| Formula | Space group | System | Method | Remark | (0/+1) donor level above the valence band [eV] |
|---|---|---|---|---|---|
| mercury zinc sulfide (HgZn2S3) | No. 9 | Zn interstitial (Zn_i) | ML-HSE06 | further charges may be stable | 1.93 |
| KS2O3 | No. 9 | H interstitial (H_i) | ML-HSE06 | further charges may be stable | 2.45 |
| Sr2P2TeO9 | No. 2 | Te-on-Sr antisite (TeSr) | ML-r2SCAN with HSE06 band edges | further charges may be stable | 2.83 |
| KONiH3 | No. 194 | H vacancy defect (VH) | ML-HSE06 | further charges may be stable | 0.74 |
| Cd3SeS2 | Fdd2 | Nd on Cd's site | ML-r2SCAN+rVV10 with HSE06 band edges | further charges may be stable; 4f levels left out | 1.86 |
| SrSeO3 | No. 11 | Sr-site Y (YSr) | ML-r2SCAN with HSE06 band edges | further charges may be stable | 3.59 |
| Ag2ZnSiSe4 | I-4 | F on Se's site | ML-HSE06 | further charges may be stable | 1.76 |
| baghdadite (ZrCa3Si2O9) | - | Ca-site Eu (EuCa) | ML-HSE06 | further charges may be stable | 3.17 |
| SnGe7Te8 | No. 160 | Ge-site Sb (SbGe) | ML-DD-RSH-CAM | further charges may be stable | 0.43 |
| palmierite-type V2Ba3O8 | - | vanadium-site Si (Si_V) | ML-r2SCAN with HSE06 band edges | further charges may be stable | 0.75 |
| TiNbO3 | C2/m | interstitial H | ML-DD-RSH-CAM | further charges may be stable | 0.92 |
| NbCd7Ge4O17F | No. 7 | F vacancy defect (VF) | ML-r2SCAN with HSE06 band edges | further charges may be stable | 3.45 |
| CdCuAgGeSe4 | No. 82 | Cd-site Nd (NdCd) | ML-HSE06 | further charges may be stable; 4f levels left out | 0.80 |
| MnZn6Hg2Te6Se3 | P-1 | interstitial Mn | ML-HSE06 | further charges may be stable | 1.29 |
| calcium gallium sulfide (CaGa2S4) | No. 227 | S-on-Ca antisite (SCa) | ML-r2SCAN with HSE06 band edges | further charges may be stable | 0.95 |
| KCuSnTe2 | Pnma | Cu on Sn's site | ML-HSE06 | further charges may be stable | 0.01 |